Compound, Space group, Theory, Remark, Result
amorphous Sn56Mg25Ga11Zn8 oxide, -, ML-r²SCAN+rVV10, a learned potential made the glass, mass per unit volume 5.8 g/cm^3
interface between magnesium(0001) and potassium chloride (001) (rock salt structure), -, ML-r²SCAN+rVV10 with HSE06 band edges, -, electron barrier height 2.5 eV
HfMnSn₂O₅(112̄3) surface, R3̄, an ML model of the study of adsorption in HSE06+D4 (starting from r²SCAN's structures), -, ΔE_ads(OH) at the HSE06-D4 level 0.0 eV
Sm3Ti5Cr3Cu2O20, P-1, ML-r²SCAN+U, -, shear modulus 82 GPa